Pd3Bi2P (space group Cmc2_1)
functional: ML-r²SCAN
interband ε2 at 5 eV: 7.15

Y2RhNd3 (space group R-3m)
functional: ML-r²SCAN
interband ε2 at 5 eV: 5.08

PdBi6Ti2 (space group C2/m)
functional: ML-r²SCAN
interband ε2 at 5 eV: 6.62

Sr8SbP4Se7 (space group I4/mmm)
functional: ML-r2SCAN+rVV10
interband ε2 at 5 eV: 7.27

ScPd3Zn9 (space group C2/m)
functional: ML-r²SCAN
interband ε2 at 5 eV: 6.30

Ho6Bi2Ge (space group Immm)
functional: ML-r²SCAN
interband ε2 at 5 eV: 9.0

Be3Co2Ni3 (space group P4_2/mnm)
functional: ML-r²SCAN
interband ε2 at 5 eV: 6.76

LiAu3Ga (space group P2_13)
functional: ML-r²SCAN
interband ε2 at 5 eV: 4.61

Zn8CoCu8Ir (space group I4/mmm)
functional: ML-r²SCAN
interband ε2 at 5 eV: 6.95

MgCoZn2 (space group P4/mmm)
functional: ML-r²SCAN
interband ε2 at 5 eV: 5.93

TbNiGa (space group Pnma)
functional: ML-r²SCAN
interband ε2 at 5 eV: 7.06

Rb3PaPu2Te6 (space group C2/m)
functional: ML-r2SCAN+rVV10
interband ε2 at 5 eV: 7.06

SrZn3Ga2 (space group P6/mmm)
functional: ML-r²SCAN
interband ε2 at 5 eV: 4.10

Ca2Al3ZnTi4 (space group P-4m2)
functional: ML-r²SCAN
interband ε2 at 5 eV: 5.70

Pt6AuGa (space group P4/mmm)
functional: ML-r²SCAN
interband ε2 at 5 eV: 5.75

LaY2Ag (space group P4mm)
functional: ML-r²SCAN
interband ε2 at 5 eV: 4.19